Formula & Symmetry & System & Method & Remark & Result \\
\hline
TlLi2AsBr6 & P222 & - & ML-r2SCAN+rVV10 & - & mean electron mass 1.35 electron masses \\
film of VPd3 on ZnO(10-10) & - & - & ML-DFT-r2SCAN & - & interface energy 0.94 J/m² \\
gallium(II) selenide & P63/mmc & fluorine incorporated on the selenium sublattice (F_Se) & ML-DFT-HSE06 & further charges may be stable & transition level above valence band (0/-1) 0.88 eV \\
film of ZrSi2 on AlGaN2(10-10) & - & - & ML-DFT-r2SCAN & - & interface energy 0.87 J/m² \\
Be2Si3PN6 & Cmc21 & N and P on each other's sites, charge: 0 & ML-DFT-r2SCAN & - & energy to exchange two nearby atoms 7.75 eV \\
Nb3SbS6 & P63/mcm & - & ML-r2SCAN+rVV10 & - & predicted band gap 0.00 eV \\
amorphous Ti51La49 oxide & - & - & ML-r2SCAN+rVV10 & a learned potential made the glass & density 5.26 g/cm³ \\
Fe7Hf8 & C2/m & - & ML-DFT-r2SCAN & - & shear modulus 60 GPa \\
AgZn3InS5 & P1 & bromine incorporated on the sulfur sublattice (Br_S) & ML-r2SCAN with HSE06 band edges & further charges may be stable & transition level above valence band (+1/0) 2.34 eV \\
amorphous Si72Ta16Ti12 oxynitride with 24% N & - & - & an ML model of a learned potential & - & density 3.45 g/cm³ \\
Y2Sn3N6 & C2/m & - & ML-DFT-r2SCAN & - & predicted band gap 1.86 eV \\
La5ZnSe4(110) & I4/m & - & ML-r2SCAN+rVV10 & - & work function 2.58 eV \\